Machine-learning estimates, not calculations

Q: What does ML-predicted HSE06 give for one Hf atom in place of a host Zn atom in the first coordination shell of a single Li atom replacing Zn in zinc-blende ZnS in F-43m?
A: The binding energy of the neutral pair is 3.13 eV.

Q: What does estimated HSE06 give for an extra, interstitial H atom beside La on the Ge site in rutile GeO2?
A: The fixed-charge binding energy for La_Ge(-1) + H_i(+1) → La_Ge–H_i(0) is 0.79 eV.

Task: estimate the ML-estimated HSE06 result for an interstitial Co atom immediately neighbouring P occupying one Zr site in monoclinic ZrO2.
Answer: reaction energy gain for P_Zr(-1) + Co_i(0) → P_Zr–Co_i(-1) 1.31 eV

Task: estimate the ML-estimated HSE06 result for Au occupying one Si site and the Ge-on-Si substitution side by side in 4H-SiC in P63mc.
Answer: binding energy (positive if they attract) (between neutral defects) -0.04 eV

Task: estimate the ML-HSE06 result for a Sr atom occupying a Ga site paired with a Ti atom occupying a Ga site in wurtzite GaN in P63mc.
Answer: binding energy at E_F = the conduction band's bottom 0.41 eV

Task: estimate the ML-predicted HSE06 result for the As_Si-Zn_Si pair in α-quartz SiO2.
Answer: binding energy for all-neutral constituents 4.25 eV

Task: estimate the ML-HSE06 result for the Hf-on-W substitution in the first coordination shell of a single Al atom replacing W in bulk 2H-WSe2.
Answer: charge-conserving binding energy for Al_W(-1) + Hf_W(-2) → Al_W–Hf_W(-3) -0.52 eV

Q: What does estimated HSE06 give for Cu on Ga's site next to Zr on Ga's site in β-Ga2O3?
A: The reaction energy gain for Cu_Ga(-1) + Zr_Ga(+1) → Cu_Ga–Zr_Ga(0) is 0.59 eV.

Task: estimate the surrogate HSE06 result for the 1NN complex of Ta on the Ga sublattice with Y occupying one Ga site in zinc-blende GaAs.
Answer: binding energy of the pair in charge state +1 0.09 eV

Task: estimate the ML-estimated HSE06 result for a single Mg atom replacing Hf directly beside Na on the Hf sublattice in monoclinic HfO2.
Answer: binding energy (attraction positive) for Mg_Hf(0) + Na_Hf(-1) → Mg_Hf–Na_Hf(-1) 1.17 eV

Task: estimate the surrogate HSE06 result for one Se atom in place of a host N atom as a nearest neighbour of Zr at a site normally held by Si in β-Si3N4.
Answer: binding energy (positive if they attract) (Se_N(-1) + Zr_Si(-1) → Se_N–Zr_Si(-2)) 0.65 eV

Q: What does ML-predicted HSE06 give for C on N's site next to F on N's site in BN in F-43m?
A: The energy lowering upon pairing, C_N(-1) + F_N(+2) → C_N–F_N(+1) is 1.95 eV.

Task: estimate the ML-predicted HSE06 result for Ga on O's site next to interstitial Ni in rutile SnO2 in P42/mnm.
Answer: complex binding energy, Ga_O(+3) + Ni_i(+2) → Ga_O–Ni_i(+5) -1.27 eV

Task: estimate the surrogate HSE06 result for Bi on the Ge sublattice with the Pd-on-Ge substitution as its nearest neighbour in diamond-cubic Ge in Fd-3m.
Answer: binding energy associated with Bi_Ge(+1) + Pd_Ge(-1) → Bi_Ge–Pd_Ge(0) 0.49 eV

Task: estimate the ML-HSE06 result for H at an interstitial site immediately neighbouring an extra Co atom between lattice sites in cubic diamond (C).
Answer: binding energy of the +2 complex -0.73 eV

Q: What does surrogate HSE06 give for Al at a Zn site paired with a Ba_Zn substitution in wurtzite ZnO in P63mc?
A: The energy gain upon Al_Zn(+1) + Ba_Zn(0) → Al_Zn–Ba_Zn(+1) is 0.14 eV.